K3PaO4 [Cmmm] by ML-DFT (r2SCAN) -> electron band mass 7.5 mₑ